Predictions of a model fitted to DFT for known or invented materials (not first-principles results).

ML-r2SCAN run on Mg₂Au₅Ge (space group Pbam) finished: colour CIELAB (L*) = 89.8
ML-r2SCAN run on MoB (space group Cmcm) finished: colour CIELAB (L*) = 80.6
ML-r2SCAN run on Pt₂P (space group Fddd) finished: colour CIELAB (L*) = 78.1
ML-r2SCAN run on HfCrB₂ (space group Amm2) finished: colour CIELAB (L*) = 77.5
ML-r2SCAN run on RhAl5 (space group I4/mcm) finished: colour CIELAB (L*) = 79.6
ML-r2SCAN run on AgIrZn (space group P6₃/mmc) finished: colour CIELAB (L*) = 81.3
ML-r2SCAN run on Sc₂Ta₃Pd₃ (space group P6₃/mmc) finished: colour CIELAB (L*) = 80.8
ML-r2SCAN run on Al₃Ge₄Pt₂ (space group P3̄) finished: colour CIELAB (L*) = 78.4